Estimated by a model fitted to DFT

Q: What does ML-estimated r2SCAN+rVV10 give for cubic V3Ge(100) on a body-centered tetragonal In(001) substrate?
A: The work of separation W_sep is 2.4 J/m^2.